{"compound": "Ca4Th3Al6Sb2O22", "space_group": "Pbcm", "system": "interstitial Ca", "method": "an ML model of the study of a defect (r²SCAN, against HSE06's band edges)", "remark": "further charges may be stable", "defect formation energy at mid-gap under the most favorable growth conditions [eV]": 5.63}
{"compound": "β-Al1.25In0.25Ga0.5O3/β-In0.25Ga1.75O3 on β-Al1.25In0.5Ga0.25O3(−201)", "method": "an ML model of a dielectric-dependent hybrid with spin–orbit coupling", "remark": "this method failed a lab check", "band offset VBM(first layer) − VBM(second layer) [eV]": -0.27}
{"compound": "NbNi3 on top of ZnO(000-1)", "method": "ML-r²SCAN with HSE06 band edges", "remark": "this method failed a lab check", "n-type SBH [eV]": 0.23}
{"compound": "NbRh6Sn", "space_group": "P4/mmm", "system": "(211) surface", "method": "ML-DFT (r2SCAN)", "WF [eV]": 4.54}